Estimates from a network trained on simulations for possibly hypothetical materials (not calculations)

* Mn3SiSe5 in I-4: ML-r2SCAN meta-GGA static εr 9
* FeAg2H5 in Immm: ML-r2SCAN+U and HSE06 static εr 12
* Ga3ScTm2BaO10 in R3: ML-r2SCAN meta-GGA static εr 20
* ScInBaS4 in Imma: ML-r2SCAN and PBEsol+U static εr 15
* Ga3Cu3Ag2Sb2O10 in P63/mmc: ML-r2SCAN meta-GGA static εr 12
* Ga2SSe2 in I4_1md: ML-r2SCAN and r2SCAN+rVV10 static εr 8
* In2Cu2GeSe6 in Cc: ML-r2SCAN and r2SCAN+rVV10 static εr 13
* Na4Ge2Se5 in P-1: ML-r2SCAN and r2SCAN+rVV10 static εr 10
* Ca4Si3As6Te in R3: ML-r2SCANh static εr 17
* W5SbO18(NO2) in Cm: ML-r2SCAN+U and HSE06 static εr 32
* CdKBSe3 in P-1: ML-r2SCANh static εr 8
* CaBa2C6O6N6 in R-3: ML-r2SCAN meta-GGA static εr 8